Estimated by a model fitted to DFT

cubic Al (100)/cubic Ca₄Al₆O₁₃ (100) stack
functional: ML-estimated r2SCAN+rVV10
remark: this method failed a lab check: work of separation
work of separation: 0.7 J m⁻²

monoclinic ZrTe₃ (001)/orthorhombic NiFe₂O₄ (100) [spinel (110)] stack
functional: ML-estimated r2SCAN+rVV10
remark: this method failed a lab check: work of separation
work of separation: 0.5 J m⁻²

P-31m Ta2N(10-10) on P63/mmc AlTi4N3(0001)
functional: ML-estimated r2SCAN+rVV10
work of separation: 4.5 J m⁻²

Pm-3m TmMg(100) on P6/mmm LaGa2(0001)
functional: ML-estimated r2SCAN+rVV10
work of separation: 2.8 J m⁻²

Mo (110)/NiSi (210) (MnP structure) stack
functional: ML-estimated r2SCAN+rVV10
remark: this method has passed no lab check, and failed one on pairs that react
work of separation: 4 J m⁻²

hexagonal NbB₂ (0001)/orthorhombic Bi₂Al₄O₉ (100) stack
functional: ML-estimated r2SCAN+rVV10
remark: this method failed a lab check: work of separation
work of separation: 0.6 J m⁻²

cubic Na₂Se (111)/orthorhombic BaTiO₃ (010) stack
functional: ML-estimated r2SCAN+rVV10
work of separation: 0.4 J m⁻²

P63/mmc Be(0001) on R-3m La2GeI2(0001)
functional: ML-estimated r2SCAN+rVV10
remark: this method failed a lab check: work of separation
work of separation: 0.3 J m⁻²

orthorhombic Ga (001)/cubic RuTe₂ (111) stack
functional: ML-estimated r2SCAN+rVV10
remark: this method failed a lab check: work of separation
work of separation: 1.8 J m⁻²

cubic ScAl₃ (100)/cubic V₃Si (100) stack
functional: ML-estimated r2SCAN+rVV10
work of separation: 3.7 J m⁻²

monoclinic Sr₂Ru₃O₁₀ (10-1)/orthorhombic SrNbO₃ (010) stack
functional: ML-estimated r2SCAN+rVV10
work of separation: 3.7 J m⁻²

I4/mcm Mo5Ge3(101) on Pm-3m BaMoO3(111)
functional: ML-estimated r2SCAN+rVV10
work of separation: 3.2 J m⁻²

Ca(111) on N-ended TaN(10−12) (tungsten carbide structure)
functional: ML-estimated r2SCAN+rVV10
remark: this method has passed no lab check, and failed one on pairs that react
work of separation: 2.7 J m⁻²

orthorhombic ZrGe (001)/orthorhombic Ag₂BaSnS₄ (010) stack
functional: ML-estimated r2SCAN+rVV10
remark: this method failed a lab check: work of separation
work of separation: 1.2 J m⁻²

orthorhombic NiSi (011)/tetragonal CuAu (110) stack
functional: ML-estimated r2SCAN+rVV10
work of separation: 2.7 J m⁻²

R-3m HgIn(01-12) on P63/m Nb3Se4(10-10)
functional: ML-estimated r2SCAN+rVV10
work of separation: 1.2 J m⁻²

tetragonal CuInSe₂ (110)/cubic ScF₃ (110) stack
functional: ML-estimated r2SCAN+rVV10
work of separation: 0.8 J m⁻²

Rh (111)/Li₃PO₄ (010) (lithiophosphate structure) stack
functional: ML-estimated r2SCAN+rVV10
remark: this method failed a lab check: a work of adhesion's change between two substrates
work of separation: 0.8 J m⁻²

tetragonal TaP (103)/rhombohedral HgIn (01-12) stack
functional: ML-estimated r2SCAN+rVV10
work of separation: 1.3 J m⁻²

tetragonal Sr₂TiO₄ (001)/cubic ZnRh₂O₄ (100) stack
functional: ML-estimated r2SCAN+rVV10
work of separation: 1.4 J m⁻²

P4/mcc NbTe4(100) on Fm-3m HfC(100)
functional: ML-estimated r2SCAN+rVV10
work of separation: 0.8 J m⁻²

cubic Fe (110)/cubic V₃Sb (110) stack
functional: ML-estimated r2SCAN+rVV10
work of separation: 5.4 J m⁻²

tetragonal Mo₅Si₃ (110)/orthorhombic PbO (100) stack
functional: ML-estimated r2SCAN+rVV10
remark: this method failed a lab check: work of separation
work of separation: 0.9 J m⁻²

Fm-3m Ag(111) on P21/m PbTi3O7(100)
functional: ML-estimated r2SCAN+rVV10
remark: this method failed a lab check: work of separation
work of separation: 0.6 J m⁻²

cubic Cu₃Au (100)/tetragonal In (110) stack
functional: ML-estimated r2SCAN+rVV10
work of separation: 2.3 J m⁻²

cubic Rh₂P (110)/tetragonal PaAs₂ (001) stack
functional: ML-estimated r2SCAN+rVV10
work of separation: 2.2 J m⁻²

tetragonal TiAl₃ (001)/cubic LaSe (100) stack
functional: ML-estimated r2SCAN+rVV10
work of separation: 1.6 J m⁻²

cubic Co₂MnGe (100)/rhombohedral Ba₃Nb₂O₈ (01-12) stack
functional: ML-estimated r2SCAN+rVV10
remark: this method failed a lab check: work of separation
work of separation: 1 J m⁻²

cubic Fe₃Al (110)/rhombohedral SrCN₂ (01-12) stack
functional: ML-estimated r2SCAN+rVV10
remark: this method failed a lab check: work of separation
work of separation: 1.1 J m⁻²

cubic Rb₂S (111)/cubic PbF₂ (111) stack
functional: ML-estimated r2SCAN+rVV10
work of separation: 0.3 J m⁻²

cubic YPd₃ (111)/SnSe (010) (Cmcm) stack
functional: ML-estimated r2SCAN+rVV10
remark: this method failed a lab check: work of separation
work of separation: 1.6 J m⁻²

monoclinic ZnAs₂ (100)/orthorhombic Ca₃Ti₂O₇ (100) stack
functional: ML-estimated r2SCAN+rVV10
work of separation: 0.7 J m⁻²